Surrogate-model predictions for real and hypothetical materials.

ML-r2SCAN with hybrid band edges predicts that the interface between amorphous Sn0.8Ta0.2O2.1 and 4H-SiC (remark: a learned potential made the glass; this method failed a lab check) has a conduction band offset of Sn0.8Ta0.2O2.1 with respect to 4H-SiC of -1.39 eV.
ML-r2SCAN with hybrid band edges gives amorphous Al0.8Zr0.2O1.6 on 4H-SiC (remark: a learned potential made the glass; this method failed a lab check) a conduction band offset of Al0.8Zr0.2O1.6 with respect to 4H-SiC of 1.11 eV.
ML-r2SCAN with hybrid band edges predicts that amorphous Y0.7Hf0.3O1.65 on GaN (remark: a learned potential made the glass; this method failed a lab check) has a conduction band offset of Y0.7Hf0.3O1.65 with respect to GaN of 1.56 eV.
ML-r2SCAN with hybrid band edges predicts that the interface between amorphous Lu0.6Ca0.4O1.3 and 4H-SiC (remark: a learned potential made the glass; this method failed a lab check) has a conduction band offset of Lu0.6Ca0.4O1.3 with respect to 4H-SiC of -0.27 eV.